Approximate values: calculated results with some random noise added.

Estimated segregation energy per defect for a Σ11(113) iridium grain boundary containing an interstitial hydrogen impurity at site 1 (approximate r2SCAN (VASP, on a learned potential's structure, cutoff ev: 450, grain ang: 16, mesh ang: 48, relaxed ang: 10)): -0.68 eV.
Approximate DFT-HSE06 predicts the binding energy (positive if they attract) (between neutral defects) for the Ti–Al complex (Ti$_{\mathrm{Hf}}$–Al$_{\mathrm{Si}}$) in zircon-type HfSiO$_4$ to be 0.02 eV.
Result for Zr on Ga's site next to interstitial H in beta-Ga2O3 (C2/m), approximate DFT-HSE06 level, binding energy (positive if they attract) (between neutral defects): -0.34 eV.
Approximate HSE06 with spin–orbit coupling | an amorphous Ti$_{0.50}$Si$_{0.50}$ contact on Si (sample 10) with As in place of the Si atom at site 1 in the film (adjacent to 1 Ti and 3 Si) | shift of the electron barrier | about -0.19 eV
Next is Nb on Hf's site next to S on O's site in monoclinic HfO2 (P21/c) (remark: a level of Nb_Hf–S_O may be missing), where approximate PBE0 puts the binding energy (positive if they attract) (Nb_Hf(+1) + S_O(0) → Nb_Hf–S_O(+1)) at -0.31 eV.
Checked the approximate DFT-r2SCAN segregation energy (from the interior of GaSb) for interfacial Ga-site Al in the InAs/GaSb(001) heterostructure (2D concentration of 1.33×10¹⁴ atoms per cm²) and got about 0.01 eV.
For Fm-3m VN(100) on F-43m GaN(100) (remark: this method failed a lab check: a barrier's change between two metals on one substrate), approximate r2SCAN+rVV10 with HSE06 band edges gives the hole barrier as about 2.22 eV.
Using approximate DFT-r2SCAN, we find that the migration barrier (along [0 0 1]) for interstitial Na (Na$_{\mathrm{i}}$) diffusion in α-quartz GeO$_2$ (P3$_1$21, charge state +1) (remark: 1 of the search's elastic bands or relaxations gave no result, which could hide a lower path) is 0.22 eV.
According to approximate DFT-r2SCAN, the lowest energy found relative to the nearest pair (charge -1, 4.61 Å apart) for the W–P complex (W$_{\mathrm{Mo}}$–P$_{\mathrm{S}}$) in 2H-MoS$_2$ equals 0.08 eV.
Estimated electron barrier from the first layer into the second for the Hg$_{0.1875}$Zn$_{0.8125}$S$_{0.75}$Te$_{0.25}$–GaAs heterointerface (substrate: GaAs(110)) (remark: this method failed a lab check: barrier for electrons) (approximate HSE06 with spin–orbit coupling): about 0.20 eV.
The vacancy formation energy for Al-vacancy-assisted migration of Al-site Mg in fcc Al (Fm-3m), according to approximate DFT-r2SCAN, is 1.0 eV.
According to approximate r2SCAN+rVV10 with HSE06 band edges, the hole barrier from the lower sheet into the upper for a CdBr$_2$/PtSe$_2$ van der Waals heterostructure (remark: this method failed a lab check: barrier for holes) equals about 2.5 eV.
Entry for Be on Ga's site next to Cu on Ga's site in zinc-blende GaAs (F-43m): approximate DFT-HSE06 binding energy (positive if they attract) (between neutral defects) = 0.39 eV.
Within the approximate DFT-r2SCAN approximation, the segregation energy at the deepest site for platinum containing dissolved tellurium at 450 kelvin takes the value -1.45 eV.
Using approximate r2SCAN+rVV10 with HSE06 band edges, we find that the electron barrier from the lower sheet into the upper for a CH/PdSe$_2$ van der Waals heterostructure is about 2.8 eV.
